Estimates for ideal, clean interfaces

ML-estimated r2SCAN+rVV10 predicts that Fm-3m SrF2(110) on Fd-3m MgRh2O4(110) has an ideal work of separation (W_sep) of 1.22 J/m².
ML-estimated r2SCAN+rVV10 predicts that the YAg(100)/ScB2(11-20) interface has an ideal work of separation (W_sep) of 3.33 J/m².
ML-estimated r2SCAN+rVV10 predicts that the PrH2(110)/TmMg(100) interface has an ideal work of separation (W_sep) of 1.76 J/m².
ML-estimated r2SCAN+rVV10 gives Pm-3m MgAg(110) on I-42d MgGeP2(110) (remark: this method failed a lab check: work of separation) an ideal work of separation (W_sep) of 1.27 J/m².
ML-estimated r2SCAN+rVV10 gives the AuSn(10-11)/Ca4P2O(001) interface (remark: this method failed a lab check: work of separation) an ideal work of separation (W_sep) of 1.4 J/m².
ML-estimated r2SCAN+rVV10 gives the Cu(100)/NiS(10-11) interface an ideal work of separation (W_sep) of 2.12 J/m².
ML-estimated r2SCAN+rVV10 gives the TaTe4(100)/trigonal Pr2O3(0001) interface (remark: this method failed a lab check: work of separation) an ideal work of separation (W_sep) of 0.59 J/m².
ML-estimated r2SCAN+rVV10 predicts that the ScPd3(111)/MgTiO3(01-12) interface (remark: this method failed a lab check: work of separation) has an ideal work of separation (W_sep) of 1.76 J/m².